Machine-learning estimates, not calculations

* 4H-SiC, Al on Si's site next to Sc on C's site: surrogate HSE06 binding energy (positive if they attract) (Al_Si(-1) + Sc_C(+1) → Al_Si–Sc_C(0)) 1.04 eV
* monoclinic HfO2 (space group P21/c), complex of a Mn_Hf substitution and a nickel atom at an interstitial site: ML-HSE06 binding energy (positive if they attract) (between neutral defects) 2.8 eV